Rough figures, taken from calculations and perturbed at random.

The approximate DFT (r2SCAN) functional places the change in the band offsets of AlAs relative to GaAs for interfacial Fe occupying Al or Ga lattice sites in the AlAs/GaAs(001) heterostructure (impurity sheet density 1.56×10¹⁴ cm⁻²) at 0.01 eV.
The approximate hybrid DFT (HSE06) E(impurity at interface) − E(impurity in bulk Si) for the Si0.75Ge0.25/Si(110) heterojunction with Br incorporated interstitially at the interface (impurity sheet density 1.19×10¹⁴ cm⁻²) (remark: another sort of site lies lower; the alloy is an ordered stand-in) is about -0.1 eV.
For a system consisting of Sb_{i} diffusion in wurtzite gallium(III) nitride (P6_3mc, triply positive) (remark: In r2SCAN another form that isn't compact lies up to 0.1 eV below the one that the barrier counts from), the approximate DFT (r2SCAN) 3D migration energy E_m (upper bound) is 2.48 eV.
The value we adopt for the approximate DFT (r2SCAN) valence band offset of In0.5Ga0.5P with respect to GaAs of the interface between In0.5Ga0.5P and the GaAs(001) substrate is -0.16 eV.
The approximate DFT (r2SCAN) prediction for the impurity-vacancy binding energy (positive for attraction) of diffusion of silver-site palladium via silver vacancies in fcc elemental silver (Fm-3m) is 0.00 eV.
The table lists the approximate DFT (r2SCAN) segregation energy E_seg from the In0.5Ga0.5P interior for interfacial S occupying As or P lattice sites in the In0.5Ga0.5P/GaAs(001) heterostructure (impurity sheet density 0.78×10¹⁴ cm⁻²) as about -0.07 eV.
Approximate PBE0 | Y on Hf's site in HfZrO4 (Pc, an ordered alloy) | acceptor level (0/−) above E_v | about 1.21 eV
At the approximate hybrid DFT (HSE06) level, the association energy (neutral pair from neutral constituents, isolated defects minus complex) for a pair made of a carbon dopant on an oxygen site and a vacant oxygen site in α-quartz silicon dioxide (P3_221) (remark: C_O–v_O(0) has rearranged away from the named sites) is 1.34 eV.
Approximate r2SCAN (VASP, relaxed) segregation energy relative to the bulk for antimony replacing silicon at site 1 (surrounded by 2 Ge and 2 Si) in atomic layer 3 of sample 16 of an amorphous Ti0.50(Si,Ge)0.50 contact on Si0.5Ge0.5: about -0.51 eV.
The conduction band offset of the film with respect to the substrate that approximate r2SCAN+rVV10 with HSE06 band edges assigns to I41/a CaMoO4(101) on R-3 TiNb3O6(11-20) is about 1.0 eV.
Evaluating the valence band offset of the bottom layer with respect to the top layer for a HfSeS/Mo0.25W0.75Te2 heterobilayer (remark: unreliable, as it has next to no gap; this method failed a lab check: barrier for holes) with approximate r2SCAN+rVV10 with HSE06 band edges gives about 1.4 eV.
The short answer is that the approximate hybrid DFT (HSE06) donor level (+/0) above E_v for a pair made of a strontium dopant on a hafnium site and the copper interstitial in monoclinic hafnium dioxide (P2_1/c) is 1.93 eV.
System: a pair made of a nitrogen dopant on an oxygen site and a vacant indium site in bixbyite indium sesquioxide; functional: approximate hybrid DFT (HSE06); metastable triple donor level (3+/2+) above E_v: about 0.39 eV.
Based on approximate hybrid DFT (HSE06), the association energy (neutral pair from neutral constituents, isolated defects minus complex) for a pair made of a carbon dopant on a nitrogen site and a scandium dopant on an aluminum site in 2H-aluminium nitride is estimated at about 0.6 eV.
In approximate DFT (r2SCAN), the double acceptor level (−/2−) above E_v associated with a pair made of a beryllium dopant on a gallium site and a beryllium dopant on a gallium site in beta-gallia (C2/m) is about 0.72 eV.
Result for RhPb2 on AlAs(001) (remark: this method failed its lab check), approximate r2SCAN with HSE06 band edges level, Φ_Bp: 0.94 eV.
